Estimates for ideal, clean interfaces

I4/mmm TiH2(112) on Fm-3m Pb(111) was studied in estimated r²SCAN+rVV10, where its ideal work of separation (W_sep) equals 1.34 J/m².